README: all listed values are machine-learned estimates of what the stated method would give and should not be cited as calculations or measurements. Some random noise has been added.

For the solute segregation energy (energy with the dopant at its preferred interface site less that with it in the semiconductor) of the antimony-on-Si substitution at the interface of LaB6 on Si(111) (remark: an idealized interface), ML-predicted r2SCAN yields -0.8 eV.
At the ML-predicted HSE06 level, the binding energy (positive if they attract) (between neutral defects) for the Se(Sb)-S(Sb) complex in gallium antimonide-I is about 0.24 eV.
Next is Br_Ge–Cl_i in diamond-cubic germanium, where ML-predicted HSE06 puts the Eb (neutral defects, energy cost of separating the pair) at about 2.5 eV.
Evaluating the binding energy (positive if they attract) (between neutral defects) for the (Na_Ge–Cu_Si) defect complex in zincblende Si0.5Ge0.5 (ordered alloy) with ML-predicted HSE06 gives 1.6 eV.
This section concerns a Si–P defect pair (Si_O–P_Hf) in ferroelectric orthorhombic HfO2, whose binding energy (isolated defects minus complex) for neutral pair from neutral constituents in ML-predicted HSE06 is about 5.6 eV.
Modelling the H_i defect at the Si(110) face beneath a layer of V (remark: an idealized interface) with ML-predicted r2SCAN, one finds that the interface segregation energy (referenced to the dopant inside the semiconductor, negative if the best interface site attracts it) is about -0.93 eV.
For the W–Na complex (W_Ge–Na_i) in α-germanium, ML-predicted HSE06 gives the binding energy (positive if they attract) (between neutral defects) as about 1.11 eV.
In ML-predicted HSE06, the binding energy (positive if they attract) (between neutral defects) associated with B on Zn's site next to F on Se's site in cubic ZnSe is about 0.83 eV.
Property: relaxed work of separation (impurity left on the energetically preferred surface); system: Sb(0001) on C40-structured TaSi2(10-11) with a sheet density of 1.3e15 nitrogen atoms per cm² between them (remark: not checked against measurements); ML-predicted r2SCAN value: 0.2 J/m2.
If you need the impurity-modified work of separation for Ir(111) on ruthenium diboride-structured OsB2(110) with 7.5 atoms of aluminum per square nanometre trapped beneath the film (remark: this method has passed no lab check, and failed one on pairs that react), ML-predicted r²SCAN+rVV10 gives 3.24 J/m2.
The segregation energy (final minus initial energy as the dopant leaves the semiconductor interior for the best interface site) obtained with ML-predicted r2SCAN for the nitrogen-on-Ge substitution located at the Ge(001)/NiAs boundary (remark: an idealized interface) is about -1.94 eV.
Evaluating the association energy (energy released on pairing) for neutral pair from neutral constituents for a complex of interstitial molybdenum and a tungsten substitutional on aluminum (Moᵢ–W(Al)) in corundum (Al₂O₃) with ML-predicted HSE06 gives 3.4 eV.
[ML-predicted HSE06] The interstitial detachment energy (cost of moving the added interstitial far from the cluster, all species neutral) for the Cr_i defect trapped by the vacancy-dopant cluster Te3V in Si is 1.24 eV.
Question: For HfO2(101) (tetragonal zirconia type) covered first with an amount of fluorine equivalent to 0.21 ML and then with CuPd(110) (remark: not checked against measurements), what is the interfacial work of separation (both surfaces relaxed, impurity retained by the one that binds it more strongly) in ML-predicted r2SCAN? Answer: 0.9 J/m2.
